Calculated results with some random noise added

Calculations on the nearest-neighbour pair of substitutional Li on the Al site and a single Ca atom replacing Al in wurtzite AlN with approximate HSE06 yield a binding energy (attraction positive) for Ca_Al(0) + Li_Al(0) → Ca_Al–Li_Al(0) of 0.99 eV.

With approximate HSE06, we obtain for a single F vacancy adjacent to La substituting for Ca in cubic CaF2 (remark: the host may rearrange around La_Ca(-1)) a charge-conserving binding energy for La_Ca(-1) + v_F(-1) → La_Ca–v_F(-2) of 0.22 eV.

With approximate r2SCAN, we obtain for Mg_int^+2 in rutile SnO2 an energy barrier for diffusion (excluding formation) (along [0 0 1]) of 0.04 eV.

Calculations on one Mg atom in place of a host Zr atom immediately neighbouring the C-on-O substitution in monoclinic ZrO2 with approximate HSE06 (remark: C_O(+6) may not be converged) yield a defect-pair binding energy for C_O(+6) + Mg_Zr(-2) → C_O–Mg_Zr(+4) of 3 eV.

Calculations on Mg on the Hf site paired with a Sr_Hf substitution in monoclinic HfO2 with approximate HSE06 (remark: the host may rearrange around Mg_Hf–Sr_Hf(0); the host may rearrange around Mg_Hf–Sr_Hf(-2)) yield a thermodynamic charge transition level (0/-2) from the valence band of 0.85 eV.

With approximate r2SCAN, we obtain for S_i in charge state +2 in GeO2 [P3121] (α-quartz) an activation energy for migration (in all three dimensions) of 1.49 eV.

Calculations on Cl at an O site paired with Cl at an O site in Cu2O [Pn-3m] with approximate HSE06 yield a -1/-2 charge-state transition energy above the VBM of 1.9 eV.

Calculations on nitrogen at a phosphorus site paired with a zinc atom occupying a gallium site in zinc-blende GaP with approximate HSE06 yield a neutral-state association energy of 0.26 eV.

Calculations on P on S's site next to P on S's site in bulk 2H-MoS2 with approximate HSE06 (remark: P_S–P_S(-1) has its parts in two layers) yield a fixed-charge binding energy (q = -1) of 0.1 eV.

With approximate HSE06, we obtain for a complex of substitutional In on the Ga site and Li at a site normally held by Ga at nearest-neighbour separation in β-Ga2O3 a binding energy for E_F pinned at the conduction band's bottom of -0.23 eV.

Calculations on the nearest-neighbour configuration of substitutional Mg on the Si site and substitutional Mg on the Si site in 4H-SiC [P63mc] with approximate HSE06 (remark: Mg_Si–Mg_Si can rearrange into a lower defect) yield a complex binding energy for total charge -3 of -0.47 eV.

Calculations on the S_O-Zr_Si complex in α-quartz SiO2 with approximate HSE06 yield a Fermi-level-dependent binding energy at mid-gap of -0.16 eV.

Calculations on diffusing Fe interstitials in charge state +1 in θ-Al2O3 (unpaired electrons: 3) with approximate r2SCAN yield a migration barrier (along [0 1 0]) of 0.06 eV.

With approximate HSE06, we obtain for the nearest-neighbour configuration of one C atom in place of a host Ga atom and the C-on-Ga substitution in wurtzite GaN [P63mc] a binding energy associated with C_Ga(+1) + C_Ga(+1) + 4 e⁻ → C_Ga–C_Ga(-2) of 2.82 eV.

Calculations on migration of interstitial platinum in HfZrO4 [Pc] (ordered ferroelectric, charge +2) with approximate r2SCAN yield an energy barrier for diffusion (excluding formation) (along [1 0 0]) of 1.91 eV.

Calculations on an extra H atom between lattice sites immediately neighbouring Si occupying one Hf site in zircon-type HfSiO4 with approximate HSE06 yield a ε(+1/-1) − E_V of 3.93 eV.

Calculations on Pt_int carrying total charge 0 in InP (zinc-blende) with approximate r2SCAN yield a migration enthalpy (in all three dimensions) of 0.96 eV.

With approximate HSE06, we obtain for one Au atom in place of a host Si atom and substitutional P on the Si site side by side in diamond cubic Si [Fd-3m] (remark: at or just beyond a band edge in HSE06) a transition level above valence band (-1/-2) of 1.64 eV.

With approximate HSE06, we obtain for Al on C's site next to O on C's site in diamond an equilibrium binding energy at the valence band's top of 4.03 eV.

Calculations on a nearest-neighbor pair of a N_O substitution and substitutional hafnium on the lanthanum sublattice in hexagonal La2O3 with approximate HSE06 yield a binding energy (positive if they attract) (Hf_La(-1) + N_O(-1) → Hf_La–N_O(-2)) of -0.01 eV.

Calculations on the Na_Mg-V_Mg complex in rock-salt MgO with approximate HSE06 yield a binding energy of the pair in charge state 0 of 0.55 eV.

With approximate HSE06, we obtain for the nearest-neighbour configuration of a vacancy left by a missing Si atom and interstitial F in SiGe, ordered as zinc blende (the real alloy is random) (remark: v_Si–F_i(0) can rearrange into a lower defect; F_i(+1) can rearrange into a lower defect; F_i can rearrange into a lower defect) a binding energy of the pair in charge state 0 of 1.77 eV.

With approximate r2SCAN, we obtain for fluorine migration by the vacancy mechanism in ZnO [P63mc] (wurtzite, on O's site, paired with a vacancy of O, charge +1) an activation energy for migration (within the (0 0 1) plane) of 2.39 eV.

Calculations on mobile interstitial C with charge 0 in zinc-blende ZnSe (unpaired electrons: 2) with approximate r2SCAN (remark: If the spin changes on the way, to 0 unpaired electrons, the barrier in r2SCAN could be as low as 0.99 eV; If the spin changes on the way, to 0 unpaired electrons, the barrier in HSE06 could be as low as 0.88 eV; In r2SCAN, in the smaller cell, this record's own spin lies at only 0.86 eV at the highest saddle of the path with 0 unpaired electrons) yield a rate-limiting migration barrier (in all three dimensions) of 1.56 eV.